# Output of a DFT surrogate for materials that may not exist (not calculations)

According to ML-r2SCAN+rVV10, YMgTbSe4 (Imma) (at 300 K) has an isotopically pure lattice thermal conductivity of 5.1 W/(m K).

According to ML-r2SCAN+rVV10 with HSE06 band edges, V(110) on GeO2(110) (rutile structure) has an electron barrier of 0.45 eV.

According to ML-DFT-r2SCAN, the Va_Cu⁰ defect in AlCu2Sr2 (Fdd2, no. 43) (under copper-rich conditions) has a defect formation energy of 0.55 eV.

According to ML-DFT-r2SCAN, PtBa5Se4 (Pm, no. 6) has a shear modulus of 20.1 GPa.

At the ML-DFT-r2SCAN level, the (010) surface of BaAlZn3InO7 (Pc) shows a surface energy of 1.06 J/m2.

According to ML-r2SCAN+rVV10, monolayer WSe2 in contact with Hf(0001) has a unrelaxed work of separation of 1.67 J/m².

At the ML-r2SCAN+U level, Mo3AgV3Cl13 (P63/m, no. 176) shows a bulk modulus of 20.5 GPa.

At the ML-r2SCAN+rVV10 with HSE06 band edges level, monoclinic Ni3Sn4(001) on top of tetragonal Cs2HgO2(101) (remark: this method failed a lab check) shows an electron barrier of 0.94 eV.